amorphous germanium-arsenic-selenium-sulfur (26 at.% Ge, 12 at.% As, 49 at.% Se and 13 at.% S) was studied in ML-DFT (r2SCAN) (remark: a learned potential made the glass), where its static dielectric constant equals 8.9.

Within ML-DFT (r2SCAN), a-Hf-Nb-Ti-O (cation ratio Hf:Nb:Ti = 75:17:8) (remark: a learned potential made the glass) is found to have a static dielectric constant of 20.5.

amorphous Sr/Ge-doped SnO2 (5 cation % Sr and 1 cation % Ge) was studied in ML-DFT (r2SCAN) (remark: a learned potential made the glass), where its static dielectric constant equals 14.5.

a-La-Si-Ti-O (cation ratio La:Si:Ti = 60:30:10) was studied in ML-DFT (r2SCAN) (remark: a learned potential made the glass), where its static dielectric constant equals 18.3.

amorphous titanium-tantalum-selenium (55 at.% Ti, 17 at.% Ta and 28 at.% Se) was studied in ML-DFT (r2SCAN) (remark: a learned potential made the glass), where its static dielectric constant equals 17.6.

a-Si-Ta-O (cation ratio Si:Ta = 73:27) was studied in ML-DFT (r2SCAN) (remark: a learned potential made the glass), where its static dielectric constant equals 6.11.

amorphous La49Cr44Ge7 oxide was studied in ML-DFT (r2SCAN) (remark: a learned potential made the glass), where its static dielectric constant equals 17.1.

amorphous iridium-boron-nitrogen (29 at.% Ir, 52 at.% B and 19 at.% N, mass density 2.160 g cm⁻³) was studied in ML-DFT (r2SCAN) (remark: a learned potential made the glass), where its static dielectric constant equals 14.2.